These calculated values have been blurred a little, so none is exact.

Using approximate HSE06, we find that the complex binding energy for neutral pair from neutral constituents (energy released on pairing) for the complex formed by gallium-site magnesium and gallium-site magnesium (MgGa–MgGa) in GaAs is -0.20 eV.
Approximate HSE06 complex binding energy for neutral pair from neutral constituents (energy released on pairing) for an oxygen divacancy (VO–VO) in MgO: 0.2 eV.
The complex binding energy for neutral pair from neutral constituents (energy released on pairing) obtained with approximate HSE06 for the complex formed by aluminum-site hafnium and aluminum-site zirconium (HfAl–ZrAl) in AlN is about 1.1 eV.
With approximate HSE06, the complex binding energy for neutral pair from neutral constituents (energy released on pairing) for the complex formed by lanthanum-site aluminum and lanthanum-site silicon (AlLa–SiLa) in A-La2O3 is about -0.27 eV.
Approximate HSE06 puts the complex binding energy for neutral pair from neutral constituents (energy released on pairing) for the complex formed by substitutional carbon and substitutional nitrogen (CGe–NGe) in Ge at 0.56 eV.
Entry for the complex formed by substitutional arsenic and substitutional selenium (AsSi–SeSi) in Si: approximate HSE06 complex binding energy for neutral pair from neutral constituents (energy released on pairing) = 0.6 eV.
Q: What is the approximate HSE06 complex binding energy for neutral pair from neutral constituents (energy released on pairing) for the complex formed by magnesium-site lithium and magnesium-site sodium (LiMg–NaMg) in MgO? A: 0.22 eV.
For the complex formed by hafnium-site magnesium and hafnium-site niobium (MgHf–NbHf) in monoclinic HfO2 (#14), we find the approximate HSE06 complex binding energy for neutral pair from neutral constituents (energy released on pairing) to be 2.61 eV.
Entry for the complex formed by arsenic-site carbon and an interstitial lithium atom (C_{As}–Li_{i}) in GaAs: approximate HSE06 complex binding energy for neutral pair from neutral constituents (energy released on pairing) = about 1.52 eV.
